Calculated results with some random noise added

formula & space group & case & method & remark & result \\
\hline
wurtzite AlN & P6$_3$mc & Ga incorporated on the Al sublattice adjacent to Ga incorporated on the Al sublattice & approximate HSE06 & - & binding energy E$_b$ (neutral pair from neutral constituents, positive if bound) -0.09 eV \\
wurtzite GaN & - & Ga self-interstitial adjacent to Al incorporated on the Ga sublattice & approximate HSE06 & the host may rearrange around Al_Ga–Ga_i(+1) & binding energy E$_b$ (Al$_{Ga}^{0}$ + Ga$_{i}^{+1}$ -> (Al$_{Ga}$–Ga$_{i}$)$^{+1}$, positive if bound) 0.58 eV \\